Values estimated by a neural network for materials that may not exist (not calculations)

Within ML-r²SCAN and PBEsol+U, MnZn2S4 [P-1] is found to have an electronic dielectric constant of 13.3.
FeClF6 [P31m] was studied in ML-DFT-HSE06, where its electronic dielectric constant equals 2.42.